# Approximate values from a learned model for real and hypothetical materials

Q: What does ML-r2SCAN+rVV10 give for CaS$_2$O$_3$ in Pbca, #61?
A: The hole effective mass is 4 mₑ.

Q: What does ML-r2SCAN+rVV10 give for a film of Ba$_2$TiO$_4$(010) on cubic TaN(100) (remark: this method failed a lab check)?
A: The work of separation W$_{sep}$ is 1.0 J m-2.

Q: What does ML-r²SCAN give for AlCaSnF$_7$ in P2/c, #13?
A: The static dielectric constant κ is 16.

Q: What does an ML model of a dielectric-dependent hybrid+SOC give for the β-AlGaO$_3$/β-Ga$_2$O$_3$ heterojunction on a ($\bar{2}$01) β-AlIn$_{0.25}$Ga$_{0.75}$O$_3$ substrate (remark: this method failed a lab check)?
A: The valence band offset of β-AlGaO$_3$ with respect to β-Ga$_2$O$_3$ is -0.2 eV.